Estimates for ideal, clean interfaces

According to ML-r2SCAN+rVV10, BaSnF6 (10-10) (R-3) with a Nb3Al2C (100) (P4132) overlayer (remark: this method failed a lab check: work of separation) has a work of separation of 1.87 J/m².
At the ML-r2SCAN+rVV10 level, Rh(001) on Mo2N(001) (anti-anatase structure) (remark: this method has passed no lab check, and failed one on pairs that react) shows a work of separation of 4.34 J/m².
According to ML-r2SCAN+rVV10, a cubic Nb$_{3}$Al$_{2}$C(100)/B20 PdGa(100) stack has a work of separation of 3.32 J/m².
At the ML-r2SCAN+rVV10 level, I-42d CuInS2(101) on Fm-3m CeO2(111) shows a work of separation of 0.72 J/m².
At the ML-r2SCAN+rVV10 level, Pnma HfSi(001) on R-3m CuInO2(01-12) (remark: this method failed a lab check: work of separation) shows a work of separation of 1.69 J/m².
At the ML-r2SCAN+rVV10 level, a rhombohedral HgIn(10$\bar{1}$4)/cubic PbSe(100) stack (remark: this method failed a lab check: work of separation) shows a work of separation of 0.63 J/m².
At the ML-r2SCAN+rVV10 level, a fcc Co(100)/ZrSi2-type HfGe$_{2}$(001) stack shows a work of separation of 3.73 J/m².
According to ML-r2SCAN+rVV10, a tetragonal Co$_{2}$B(101)/orthorhombic VB(010) stack has a work of separation of 4.97 J/m².
At the ML-r2SCAN+rVV10 level, the Li(110)/KCl(110) (rock salt type) interface (remark: this method failed a lab check: a work of adhesion's change between two substrates) shows a work of separation of 0.43 J/m².
According to ML-r2SCAN+rVV10, a cubic YB$_{12}$(111)/tetragonal NbTe$_{4}$(111) stack has a work of separation of 1.54 J/m².
At the ML-r2SCAN+rVV10 level, a hexagonal YCu$_{5}$(10$\bar{1}$0)/rock-salt KI(100) stack (remark: this method failed a lab check: work of separation) shows a work of separation of 0.48 J/m².
At the ML-r2SCAN+rVV10 level, a rhombohedral Ti$_{2}$O$_{3}$(0001)/cubic AuZn(111) stack shows a work of separation of 1.91 J/m².
According to ML-r2SCAN+rVV10, a hexagonal V$_{2}$AlC(0001)/cubic K$_{2}$Pt(110) stack (remark: this method failed a lab check: work of separation) has a work of separation of 1.83 J/m².
At the ML-r2SCAN+rVV10 level, a bcc Ta(100)/hexagonal Hf(0001) stack shows a work of separation of 4.05 J/m².
At the ML-r2SCAN+rVV10 level, Pm-3m BaNbO3(110) on I41md TaP(101) shows a work of separation of 1.44 J/m².
At the ML-r2SCAN+rVV10 level, the Rh(111)/Ti$_{2}$N(111) (anti-rutile type) interface (remark: this method has passed no lab check, and failed one on pairs that react) shows a work of separation of 4.47 J/m².